This document contains no calculations or measurements, only machine-learned estimates of what each named method would give. Some random noise has been added.

The ML-DFT-HSE06 prediction for the pair binding energy (neutral pair from neutral constituents, positive if bound) of the (Br<sub>O</sub> + Zr<sub>i</sub>) complex in bixbyite indium sesquioxide is -0.9 eV.
As for interstitial Al next to interstitial O in monoclinic HfO2 (P21/c), the E_bind (neutral defects, energy released on pairing) with ML-DFT-HSE06 comes out at 4.6 eV.
The defect-pair binding energy (all species neutral, positive for attraction) for an extra Ru atom on the monolayer next to the Cu_Mo substitutional defect in monolayer MoS$_{2}$, according to ML-DFT-HSE06, is 3.91 eV.
What does ML-DFT-HSE06 give for the pair binding energy (neutral pair from neutral constituents, energy cost of separating the pair) of a defect pair of a copper-site vacancy and vanadium incorporated on the copper sublattice in cuprite (Cu2O)? 2.1 eV.
Our ML-DFT-HSE06 estimate of the pair binding energy (neutral pair from neutral constituents, positive means attraction) for an Y–W defect pair (Y<sub>Ti</sub>–W<sub>i</sub>) in tetragonal SrTiO<sub>3</sub> (No. 140) is 3.43 eV.
Our ML-DFT-HSE06 estimate of the pair binding energy for neutral pair from neutral constituents (positive means attraction) for a defect pair of interstitial zinc and interstitial molybdenum in 3C-silicon carbide is 1.90 eV.
In this work, the pairing energy (positive means attraction) for neutral pair from neutral constituents for the complex formed by iron at an interstitial site and molybdenum at an interstitial site (Fe_{i}–Mo_{i}) in α-SnO (P4/nmm) at the ML-DFT-HSE06 level is about 0.50 eV.
